Neural-network predictions:

ML-r2SCAN meta-GGA run on X1-lanthanum oxyorthosilicate, (0 1 1) face, from the bulk band edges finished: ionization potential = 6.10 eV
ML-HSE06 hybrid DFT run on tetragonal CdLa2BaS5 [I4/mcm], (1 1 0) face, from the bulk band edges finished: ionization potential = 5.36 eV
ML-r2SCAN meta-GGA run on tetragonal ZnLa2O4 [I4/mmm], (1 0 1) face, from the bulk band edges finished: ionization potential = 4.10 eV
ML-HSE06 hybrid DFT run on Na2GaBiO4 [P-3m1], (10-10) surface, from the bulk band edges finished: ionization potential = 4.61 eV
ML-HSE06 hybrid DFT run on tetragonal MoNbAlO7 [P-4], (0 0 1) face, from the bulk band edges finished: ionization potential = 9.45 eV
ML-r2SCAN+U run on monoclinic VTa2Mg2O8 [C2/c], (1 1 -1) face, from the bulk band edges finished: ionization potential = 3.70 eV
ML-r2SCAN meta-GGA run on hexagonal PtCaS3 [P6_3mc], (10-10) face, from the bulk band edges finished: ionization potential = 5.35 eV
ML-HSE06 hybrid DFT run on tetragonal tungsten trioxide (WO3) [P4_1], (1 1 0) face, from the bulk band edges finished: ionization potential = 9.35 eV
ML-HSE06 hybrid DFT run on monoclinic UHg2O5 [C2/c], (0 0 1) face, from the bulk band edges finished: ionization potential = 7.21 eV
ML-HSE06 hybrid DFT run on rhombohedral CuBO2 [R-3m], (01-12) face, from the bulk band edges finished: ionization potential = 5.77 eV
ML-r2SCAN+U run on triclinic SnMoCl6 [P-1], (0 0 1) face, from the bulk band edges finished: ionization potential = 6.65 eV
ML-HSE06 hybrid DFT run on ZnSnF6 [R-3], (0001) surface, from the bulk band edges finished: ionization potential = 12.00 eV